Values estimated by a neural network

Calculations on In4GaSb (Immm, no. 71) with ML-DFT-r2SCAN yield a vF,rms of 9 ×10⁵ m/s.
With ML-DFT-r2SCAN, we obtain for TmHg3 (Cmcm, no. 63) a vF,rms of 8 ×10⁵ m/s.
Calculations on Ba3Rh7Mg2 (R-3m, no. 166) with ML-DFT-r2SCAN yield a vF,rms of 3.0 ×10⁵ m/s.
Calculations on SrPdAl2 (R-3m, no. 166) with ML-DFT-r2SCAN yield a vF,rms of 7.0 ×10⁵ m/s.
With ML-DFT-r2SCAN, we obtain for YMn2CN (Cmcm, no. 63) a vF,rms of 2.3 ×10⁵ m/s.
With ML-DFT-r2SCAN, we obtain for Y2In3 (Cmce, no. 64) a vF,rms of 4.4 ×10⁵ m/s.
With ML-r2SCAN+rVV10, we obtain for Sr5PdN (P21/m) a vF,rms of 3.2 ×10⁵ m/s.
Calculations on Y2TiSi3 (P3m1, no. 156) with ML-DFT-r2SCAN yield a vF,rms of 3.4 ×10⁵ m/s.
Calculations on Y2Zn5Sn (Pbam) with ML-DFT-r2SCAN yield a vF,rms of 6.1 ×10⁵ m/s.
Calculations on In3CuSn3 (C2/m, no. 12) with ML-DFT-r2SCAN yield a vF,rms of 9 ×10⁵ m/s.
Calculations on WPdAl (I4mm, no. 107) with ML-DFT-r2SCAN yield a vF,rms of 5.3 ×10⁵ m/s.
With ML-DFT-r2SCAN, we obtain for Ba2Pt6ZnAs (R-3m, no. 166) a vF,rms of 3.4 ×10⁵ m/s.
With ML-DFT-r2SCAN, we obtain for Zn2Pt3 (C2/c, no. 15) a vF,rms of 5.3 ×10⁵ m/s.
With ML-DFT-r2SCAN, we obtain for Ca2Ru8P (Amm2, no. 38) a vF,rms of 3.0 ×10⁵ m/s.
With ML-DFT-r2SCAN, we obtain for NbRhGa (P63/mmc, no. 194) a vF,rms of 6.1 ×10⁵ m/s.
With ML-DFT-r2SCAN, we obtain for Ca4ScCuPt4 (Immm) a vF,rms of 5.0 ×10⁵ m/s.
Calculations on Zn2Ag (I4/mcm, no. 140) with ML-DFT-r2SCAN yield a vF,rms of 13 ×10⁵ m/s.
With ML-DFT-r2SCAN, we obtain for MnScCr2Se6 (R3, no. 146) a vF,rms of 1.8 ×10⁵ m/s.
Calculations on CaCo2Pd9 (P4/mmm, no. 123) with ML-DFT-r2SCAN yield a vF,rms of 3.4 ×10⁵ m/s.
With ML-DFT-r2SCAN, we obtain for Bi4PtIn (F-43m, no. 216) a vF,rms of 6.7 ×10⁵ m/s.
With ML-DFT-r2SCAN, we obtain for Nb5Ru6Zn (Cmmm) a vF,rms of 2.9 ×10⁵ m/s.
With ML-DFT-r2SCAN, we obtain for V2Ir5Pt (Amm2, no. 38) a vF,rms of 4.5 ×10⁵ m/s.
With ML-DFT-r2SCAN, we obtain for ZrZn2NbO8 (Cmmm, no. 65) a vF,rms of 2.0 ×10⁵ m/s.
Calculations on Ca2ZnCu2Ge10Pt6 (P212121, no. 19) with ML-DFT-r2SCAN yield a vF,rms of 4.9 ×10⁵ m/s.
Calculations on Mg4SrAgAu2 (R-3m, no. 166) with ML-DFT-r2SCAN yield a vF,rms of 8 ×10⁵ m/s.
Calculations on Ti3Fe5Si2Ge2 (Pmc21, no. 26) with ML-DFT-r2SCAN yield a vF,rms of 1.7 ×10⁵ m/s.
Calculations on Y4Fe2GaGe4 (C2/m) with ML-DFT-r2SCAN yield a vF,rms of 2.4 ×10⁵ m/s.
With ML-DFT-r2SCAN, we obtain for VNb6Ni6 (R-3m, no. 166) a vF,rms of 1.9 ×10⁵ m/s.
Calculations on BaAu6In4 (P-6m2) with ML-DFT-r2SCAN yield a vF,rms of 7.7 ×10⁵ m/s.
With ML-DFT-r2SCAN, we obtain for La3NdSn12 (Pmm2, no. 25) a vF,rms of 7.2 ×10⁵ m/s.
Calculations on CaLa3Sc4 (P4/mmm, no. 123) with ML-DFT-r2SCAN yield a vF,rms of 2.6 ×10⁵ m/s.
With ML-DFT-r2SCAN, we obtain for Pd4BiSb (C2/m, no. 12) a vF,rms of 7.2 ×10⁵ m/s.